Neural-network predictions for known or invented materials (not first-principles results)

According to ML-r²SCAN, crystalline Al3TiN4 on amorphous HfO2 (remark: a learned potential made the glass; this method failed a lab check) has an effective work function of 3.51 eV.
At the ML-r²SCAN level, Mn$_3$Re on top of silica (remark: a learned potential made the glass; this method failed a lab check) shows an effective work function of 4.19 eV.